amorphous Ti44P24Nb23Hf9 oxide by ML-r2SCAN+rVV10 (remark: a learned potential made the glass) -> energy of formation -3.0 eV atom⁻¹